Neural-network predictions

| Compound | Symmetry | Theory | Remark | Result |
|---|---|---|---|---|
| orthorhombic Ce$_{3}$Al$_{14}$FeRu$_{4}$ | Pmn2$_{1}$ | ML-r²SCAN | - | predicted band gap 0.00 eV |
| RbLaSe4 | P4/nbm | ML-r2SCAN+rVV10 | without LO-TO splitting | top zone-centre optical mode 257 1/cm |